Surrogate-model predictions

Task: estimate the ML-estimated HSE06 result for the first-neighbour pair formed by the V_Ga defect and the Lu_Ga substitutional defect in β-Ga2O3.
Answer: fixed-charge binding energy (q = -2) 0.38 eV

Q: What does ML-HSE06 give for O on the C site beside Cu substituting for C in 4H-SiC?
A: The binding energy (positive if they attract) (Fermi level at the conduction band's bottom) is 1.5 eV.

Q: What does estimated HSE06 give for the first-neighbour pair formed by Mg occupying one Ga site and substitutional Mg on the Ga site in zinc-blende GaAs?
A: The stabilization energy of the pair in Mg_Ga(-1) + Mg_Ga(-1) → Mg_Ga–Mg_Ga(-2) is -0.32 eV.

Q: What does ML-estimated HSE06 give for the Ge-on-Hf substitution immediately neighbouring O at an interstitial site in HfZrO4 [Pc] (an ordered alloy)?
A: The binding energy when E_F lies at mid-gap is 0.52 eV.

Q: What does ML-estimated HSE06 give for an O interstitial beside interstitial Na in alpha-quartz SiO2 [P3221]?
A: The binding energy of the complex formed via Na_i(+1) + O_i(-2) → Na_i–O_i(-1) is 2.9 eV.

Q: What does estimated HSE06 give for a Mg atom occupying a Hf site next to a Na_i interstitial in ferroelectric orthorhombic HfO2?
A: The binding energy (positive if they attract) (Mg_Hf(0) + Na_i(+1) → Mg_Hf–Na_i(+1)) is 0.65 eV.

Task: estimate the ML-estimated HSE06 result for the Fe_La-Ti_La pair in A-type La2O3.
Answer: equilibrium binding energy at mid-gap 0.28 eV

Q: What does ML-predicted HSE06 give for the B_i-Co_i complex in bulk hexagonal BN?
A: The pair binding energy at total charge +1 is 1.87 eV.

Task: estimate the ML-estimated HSE06 result for a nearest-neighbor pair of a fluorine atom at an interstitial site and indium substituting for zirconium in monoclinic ZrO2.
Answer: binding energy (positive if they attract) (In_Zr(-1) + F_i(-1) → In_Zr–F_i(-2)) -0.02 eV

Task: estimate the estimated HSE06 result for Nb on the Si sublattice next to the Ta-on-Si substitution in sinoite (Si2N2O).
Answer: binding energy (positive if they attract) (between neutral defects) 1.38 eV

Q: What does ML-HSE06 give for Ca at a site normally held by Y paired with the Sn_Y substitutional defect at nearest-neighbour distance in bixbyite Y2O3?
A: The binding energy of the complex formed via Ca_Y(-1) + Sn_Y(+1) → Ca_Y–Sn_Y(0) is 0.39 eV.

Q: What does ML-predicted HSE06 give for O substituting for N in the first coordination shell of Na substituting for Si in β-Si3N4?
A: The defect-pair binding energy for Na_Si(0) + O_N(+1) → Na_Si–O_N(+1) is 1.82 eV.

Q: What does ML-estimated HSE06 give for the Ge_Ga-Y_Ga pair in wurtzite GaN?
A: The binding energy at E_F = the conduction band's bottom is 0.06 eV.

Q: What does ML-estimated HSE06 give for a complex of substitutional boron on the indium sublattice and boron on the zinc site in InGaZnO4 [P2/m] (an ordered alloy)?
A: The binding energy when E_F lies at the conduction band's bottom is 0.27 eV.

Task: estimate the ML-HSE06 result for Sc on Sn's site next to a vacancy of Sn in tetragonal SnO.
Answer: binding energy (positive if they attract) (between neutral defects) 1.33 eV

Task: estimate the estimated HSE06 result for one Sn atom in place of a host Si atom and substitutional B on the Ge site side by side in zinc-blende SiGe (an ordered alloy).
Answer: binding energy of the neutral pair 0.2 eV

Task: estimate the surrogate HSE06 result for the As_P-Hf_Ga complex in zinc-blende GaP.
Answer: complex binding energy, As_P(0) + Hf_Ga(+1) → As_P–Hf_Ga(+1) -0.01 eV

Task: estimate the estimated hybrid DFT (HSE06) result for the complex formed by an Al dopant on a Mo site and a vanadium interstitial defect in molybdenite (MoS2) [P63/mmc, no. 194].
Answer: binding energy of the complex (Al_{Mo}^2- + vanadium_{i}^2+ ⇌ (Al_{Mo}-vanadium_{i})^0, isolated defects minus complex) 2.28 eV

Task: estimate the ML-estimated HSE06 result for the 1NN complex of Cu at an interstitial site with Br on the Se sublattice in zinc-blende ZnSe.
Answer: pair binding energy for a Fermi level at the valence band's top -0.32 eV

Task: estimate the estimated HSE06 result for a P_Se substitution next to Zr in place of one W atom in bulk 2H-WSe2.
Answer: energy released by the reaction P_Se(-1) + Zr_W(-2) → P_Se–Zr_W(-3) -1.11 eV

Q: What does ML-DFT-HSE06 give for the vanadium interstitial next to substitutional B in germanium (Ge)?
A: The binding energy of the complex (neutral defects, isolated defects minus complex) is 1.11 eV.

Q: What does estimated HSE06 give for a nearest-neighbor pair of a vacancy on the Al site and N in place of one As atom in cubic AlAs?
A: The binding energy (positive if they attract) (Fermi level at mid-gap) is 0.49 eV.

Task: estimate the ML-predicted HSE06 result for an extra F atom between lattice sites and Nb at a site normally held by Zn on neighbouring sites in wurtzite ZnO.
Answer: binding energy (positive if they attract) (Nb_Zn(+1) + F_i(-1) → Nb_Zn–F_i(0)) 0.84 eV

Q: What does ML-HSE06 give for the Ga_P substitutional defect adjacent to the Li interstitial in zinc-blende InP [F-43m]?
A: The stabilization energy of the pair in Ga_P(0) + Li_i(+1) → Ga_P–Li_i(+1) is 0.29 eV.